Machine-learning estimates, not calculations

| compound | space group | system | method | migration barrier [eV] |
|---|---|---|---|---|
| bixbyite Y$_{2}$O$_{3}$ | - | W$_{i}$ diffusion, q = +3 | surrogate r²SCAN | 2.2 |
| rhombohedral LiTaO$_{3}$ | - | V$_{O}$-mediated I$_{O}$ diffusion, q = -1 | ML-predicted HSE | 4.07 |
| 3C-SiC | - | V$_{Si}$-mediated In$_{Si}$ diffusion, q = -1 | estimated r²SCAN | 4.63 |
| polar orthorhombic HfO$_{2}$ | - | Cu$_{i}$ diffusion, q = -1 | ML-HSE | 1.17 |
| bulk 2H-MoS$_{2}$ | - | Cu$_{i}$ diffusion, q = +2 | ML-predicted HSE | 0.63 |
| SnO | P4/nmm | S migration by the vacancy mechanism, tetragonal, on O's site, paired with a vacancy of O, charge 0 | surrogate HSE | 2.66 |
| diamond-cubic C | - | V$_{C}$-mediated Mg$_{C}$ diffusion, q = -3 | ML-HSE | 7.55 |
| fluorite-type CoSi$_{2}$ | - | V$_{Co}$-mediated P$_{Co}$ diffusion | ML-predicted r²SCAN | 3.02 |